Estimated by a model fitted to DFT

1. m-ZrO2, Ba_Zr substitutional defect immediately neighbouring one Nb atom in place of a host Zr atom: ML-estimated HSE06 defect-pair binding energy for Ba_Zr(0) + Nb_Zr(+1) → Ba_Zr–Nb_Zr(+1) 0.32 eV